Rough figures, taken from calculations and perturbed at random

Calculations on a complex of an In_Hf substitution and substitutional strontium on the hafnium sublattice in monoclinic HfO2 [P21/c] with approximate HSE06 (remark: the host may rearrange around In_Hf–Sr_Hf(0); the host may rearrange around Sr_Hf(+1)) yield a binding energy of the 0 complex of 1 eV.
Calculations on the Ge_Al-Mg_Al pair in α-Al2O3 with approximate HSE06 yield a binding energy (positive if they attract) (Fermi level at the valence band's top) of 0.2 eV.